Approximate values from a learned model for materials that may not exist:

ML-r2SCAN+rVV10 run on C2H5ClN6CoS (space group P2_1/c, monoclinic) finished: incompressibility = 24.2 GPa